Estimates, from a fitted model

For each compound: ML-estimated Debye temperature [K]; ML-estimated highest Γ-point phonon frequency [cm⁻¹]; ML-estimated average atomic volume [Å^3]; ML-estimated thermal conductivity [W/(m K)]
Fe₂PbSe₂O = 207 507 20.2 1.38
LaTbGe₃Rh = 301 255 21.2 8.8
cerium magnesium carbide (CeMg₂C₂) = 436 662 15.48 7.3
rhombohedral molybdenum iridium telluride (Mo₄Ir₂Te₈) (space group R3̄) = 181 278 23.6 2.34
Hf-Zr-Hg compound Hf₀.₅Zr₀.₅Hg₂ = 193 167 20.7 16.5
cubic Ta-Ti-Mo compound Ta₂TiMo (space group Im3̄m) = 292 256 17.20 34.3
Mg-Hf-Al compound Mg(HfAl)₆ = 342 413 18.93 17.8
W-Ta compound W₇Ta₃ = 340 225 16.52 98
Co₈Si₅Ti₃ = 542 428 11.84 9.4
tetragonal palladium silicide (PdSi₅) (space group I4/mcm) = 477 453 16.54 18.4
GaClO = 280 770 18.45 6.4
orthorhombic Ag-Ni compound AgNi₄ (space group Immm) = 365 273 12.12 93
NdSiAg₂ = 250 263 20.2 14.9
gallium bromide (Ga₂Br) = 190 230 25.6 2.83
NdB₃O₅.₉S₀.₁ = 540 1477 10.49 3.42
cubic zirconium arsenide (Zr₃As) (space group Pm3̄n) = 264 280 20.5 4.33
F₂ = 157 1108 15.15 2.33
praseodymium palladium germanide (Pr₂PdGe₂) = 279 213 22.7 8.5
cubic Yb-Pd-Ni compound YbPdNi₄ (space group F4̄3m) = 333 299 13.88 33.5
ZrPd2 = 239 193 16.81 17.7
Mg-Mn compound Mg₃Mn = 393 279 19.62 21.0
Ce(GaPt)2 = 192 219 18.92 15.1
FeGeCu₂ = 354 256 12.40 17.7
EuSi₀.₀₁₉₂B₀.₃₀₀₈Pd₃ = 224 304 16.87 16.0